These calculated values have been blurred a little, so none is exact.

In the case of a complex of substitutional Ta on the Hf site and substitutional Al on the Hf site in HfZrO4 (Pc, no. 7, ordered mixed crystal), the (-1/0) level's depth below the conduction band minimum from approximate hybrid DFT (HSE06) is about 0.8 eV.
The approximate PBE0 data give the (0/+1) level relative to the valence band maximum for a complex of substitutional Si on the Zr site and substitutional Sc on the Zr site in baddeleyite (ZrO2) (remark: the host may rearrange around Sc_Zr–Si_Zr(+1)) as about 0.4 eV.
Checked the approximate HSE06 + spin-orbit coupling VBO (first layer relative to the second layer) for the interface of InxAl1−xAs (x = 0.125) with GaAs1−xSbx (x = 0.125), pseudomorphic on GaAs(001) and got about -0.6 eV.
For the MoSSe/WSSe vdW heterojunction, the CBO (top layer relative to the bottom layer) expected from approximate r²SCAN+rVV10 with HSE06 band edges is about -0.32 eV.
We consider ZrSeS on MoTeSe, for which the approximate r²SCAN+rVV10 with HSE06 band edges CBO (top layer relative to the bottom layer) is -0.84 eV.
For the interface of HgxZn1−xSe (x = 0.5625) with HgxZn1−xSe (x = 0.4375), pseudomorphic on InP(001), the approximate HSE06 + spin-orbit coupling VBO (first layer relative to the second layer) is 0.0 eV.
Approximate hybrid DFT (HSE06) predicts the Eb for neutral pair from neutral constituents (energy cost of separating the pair) for a complex of a Si vacancy and substitutional vanadium on the Si site in 4H-SiC (remark: vanadium_Si–v_Si(0) can rearrange into a lower defect; vanadium_Si–v_Si can rearrange into a lower defect; v_Si can rearrange into a lower defect) to be about 1.06 eV.
Evaluating the migration barrier ΔEm in all three dimensions (upper limit) for interstitial Cl (Cl_i) diffusion in GaN (P63mc, no. 186, wurtzite, charge state -1) with approximate DFT (r2SCAN) gives about 1.0 eV.
If approximate hybrid DFT (HSE06) is used for interfacial Ge occupying Ga or In lattice sites in the In0.5Ga0.5P/GaAs(001) heterostructure (incorporated dose: 1.56x10^14 at/cm2), the resulting relative energy E_rel at the gallium site in the 4th atomic plane of GaAs (main interface site as reference) is about 0.01 eV.
When Te substituting for Ge or Si at the Ge/Si(001) heterointerface (incorporated dose: 1.69x10^14 at/cm2) is treated with approximate DFT (r2SCAN), the energy with respect to the main interfacial site when replacing Ge in the germanium interior is 0.1 eV.
According to approximate DFT (r2SCAN), the minimum energy found with respect to the nearest pair for charge +1 and defect–defect distance 3.61 Å for vanadium (V, which isn't a vacancy) on Si's site next to a vacancy of C in 4H-SiC (P63mc) equals about 1.65 eV.
